Estimates, from a fitted model

For each compound: ML-estimated band gap [eV]; ML-estimated ε_0; ML-estimated formation energy [eV atom⁻¹]; ML-estimated thermal conductivity λ [W/m·K]
Fe1.51Ni1.49P2O8 (P21/c, monoclinic) 3.36, 7.6, -2.08, 3.24
Ho4Cd5S11 2.70, 13, -1.53, 2.22
AgSe 0.82, 16, -0.10, 2.35
BaDyO3 4.04, 25, -3.31, 5.2
Sb0.7As1.3Os 0.59, 28, -0.21, 9.9
Sm0.3Sc0.7H3 (Fm-3m, cubic) 2.10, 21, -0.56, 4.68
CuAl0.3Ga0.7Te2 1.46, 11, -0.39, 3.85
Cs2K0.5Na1.5IrO4 1.17, 10, -1.48, 1.00
Dy0.97Y0.03CoO3 1.46, 16, -2.65, 3.96
NdBiSe2O 0.73, 71, -1.74, 1.42
K2PrO3 (Cmc21) 3.61, 11, -2.50, 1.98
Cs2AgBiBr5.26I0.74 2.23, 13, -1.23, 0.309
CuTi2O5 2.26, 24, -2.68, 3.76
Tl0.85Cs0.15Br 3.04, 22, -1.06, 0.318
Cs2ScCu3Te3.12S0.88 1.42, 11, -0.92, 0.83
EuMgGeSe4 2.12, 11, -1.26, 1.12
Ba3In0.9Ga0.1As3 0.79, 18, -1.12, 0.83
CaIrF6 2.28, 5.0, -2.58, 1.72
Ga0.97Al0.03N 3.40, 10, -0.75, 61
MnCu2O4 1.18, 13, -1.24, 3.47
YLa(SbO4)2 4.02, 14, -2.67, 3.69
Cs0.04Rb0.96HgSbSe3 1.69, 17, -0.58, 0.373
Rb2Al16Cd3O28 5.33, 8, -3.12, 3.92
Nd2Hf2S7 (Fd-3m) 1.56, 28, -2.09, 1.03